## monoclinic ZnAs2 (zinc diarsenide) (C2/c, #15)
ML-r2SCAN + SOC results
electronic band gap at the r2SCAN+SOC level: 0.49 eV

## orthorhombic ordered K0.25Rb0.75Ag3O2 (Ibam, #72)
ML-r2SCAN + SOC results
electronic band gap at the r2SCAN+SOC level: 1.11 eV

## CaRh2O4 (Fd-3m)
ML-r2SCAN + SOC results
electronic band gap at the r2SCAN+SOC level: 1.53 eV

## orthorhombic RaYAgS3 (Cmcm, #63)
ML-r2SCAN + SOC results
electronic band gap at the r2SCAN+SOC level: 2.11 eV

## trigonal Fr2TiF6 (P-3m1, #164)
ML-r2SCAN + SOC results
electronic band gap at the r2SCAN+SOC level: 5.46 eV

## CdAl2I8 (C2/m)
ML-r2SCAN + SOC results
electronic band gap at the r2SCAN+SOC level: 2.49 eV

## Rb3PoF (Pm-3m)
ML-r2SCAN + SOC results
electronic band gap at the r2SCAN+SOC level: 1.73 eV

## monoclinic Rb2Ca2US6 (C2/m, #12)
ML-r2SCAN + SOC results
electronic band gap at the r2SCAN+SOC level: 1.12 eV

## trigonal BeIn4S7 (P-3m1, #164)
ML-r2SCAN + SOC results
electronic band gap at the r2SCAN+SOC level: 0.98 eV

## tetragonal NaMg2InS4 (I-42m, #121)
ML-r2SCAN + SOC results
electronic band gap at the r2SCAN+SOC level: 3.15 eV

## triclinic NiSnB22H34Br2 (P-1, #2)
ML-r2SCAN + SOC results
electronic band gap at the r2SCAN+SOC level: 2.05 eV

## C8H14O12Zn (C2/m)
ML-r2SCAN + SOC results
electronic band gap at the r2SCAN+SOC level: 2.84 eV